- ScTi3N4 [I4/mmm], (110) surface: ML-r2SCAN γ_surf 1.49 J m⁻²
- stannous phosphite [Cc, no. 9], (010) surface: ML-r2SCAN+rVV10 γ_surf 0.38 J m⁻²
- lutetium digermanate [C2/m, no. 12], (201) surface: ML-r2SCAN γ_surf 1.23 J m⁻²
- KSrBr₃ [Pnma, no. 62], (001) surface: ML-r2SCAN+rVV10 γ_surf 0.29 J m⁻²
- Ba₂PtO₄ [Pbca, no. 61], (001) surface: ML-r2SCAN+rVV10 γ_surf 0.60 J m⁻²
- Ti4MnN2 [Cmcm], (100) surface: ML-r2SCAN γ_surf 2.50 J m⁻²
- Zr₆Si₂GeO₁₈ [P1̄, no. 2], (110) surface: ML-r2SCAN γ_surf 1.29 J m⁻²
- Ta₅Co₄P₄ [C2/m, no. 12], (131̄) surface: ML-r2SCAN γ_surf 2.31 J m⁻²
- KTaSb₂O₆ [Pa3̄, no. 205], (110) surface: ML-r2SCAN γ_surf 0.65 J m⁻²
- In₄CoPt₇Rh₄ [P6₃/mmc, no. 194], (101̄0) surface: ML-r2SCAN γ_surf 1.55 J m⁻²
- TlSbSeTe [P1̄, no. 2], (11̄0) surface: ML-r2SCAN+rVV10 γ_surf 0.28 J m⁻²
- TaRu₆Co [Amm2, no. 38], (211) surface: ML-r2SCAN γ_surf 2.80 J m⁻²
- Fe₄SiN₂ [Cmcm, no. 63], (010) surface: ML-r2SCAN+rVV10 γ_surf 1.75 J m⁻²
- Na₂Hf₈C₇O₂ [R3̄m, no. 166], (0001) surface: ML-r2SCAN+rVV10 γ_surf 0.52 J m⁻²
- Li₂Bi₄O₆(CO₃) [Fmm2, no. 42], (100) surface: ML-r2SCAN+rVV10 γ_surf 0.62 J m⁻²
- CaSc2Pt2 [I4/mmm], (114) surface: ML-r2SCAN γ_surf 1.16 J m⁻²
- Ca2Ti6Bi3Pd13 [P3m1], (11-20) surface: ML-r2SCAN γ_surf 1.23 J m⁻²
- Ca2LaNd3Mn2O12 [R-3], (0001) surface: ML-r2SCAN+U γ_surf 1.14 J m⁻²
- CsSnTeSe₂ [P1̄, no. 2], (100) surface: ML-r2SCAN+rVV10 γ_surf 0.22 J m⁻²
- ScTi2Ge [Cmcm], (001) surface: ML-r2SCAN γ_surf 1.75 J m⁻²
- Y₅AsAg₅ [C2/m, no. 12], (010) surface: ML-r2SCAN γ_surf 1.01 J m⁻²
- HfAsSe [P4/nmm, no. 129], (001) surface: ML-r2SCAN+rVV10 γ_surf 0.41 J m⁻²
- Ti₃AlPd₈ [R3m, no. 160], (112̄6) surface: ML-r2SCAN γ_surf 1.71 J m⁻²
- SrWMo₂N₆ [R3m, no. 160], (112̄0) surface: ML-r2SCAN γ_surf 2.22 J m⁻²